Estimates, from a fitted model

So the ML-estimated index n of Na2MgF4 is 1.32.

So the ML-estimated room-temperature thermal conductivity of Zr₂MnO₅ is 4.35 W/(m K).

So the ML-estimated rigidity modulus of La₂Mn₂O₇ is 80 GPa.

So the ML-estimated Debye temperature Θ_D of Co₂.₃₇In₀.₆₃ is 390 kelvin.

So the ML-estimated bulk modulus of TiWO₄ is 224 GPa.

So the ML-estimated lattice thermal conductivity κ_L of PrCa₃As₃ (P6₃/mmc) is 1.10 W/(m K).

So the ML-estimated band gap of Na₀.₈K₀.₂MnGe₂O₆ is 1.7 electron volts.

So the ML-estimated a-axis lattice constant of YbCd₀.₉P₀.₁ (Pm3̄m) is 2.554 Angstrom.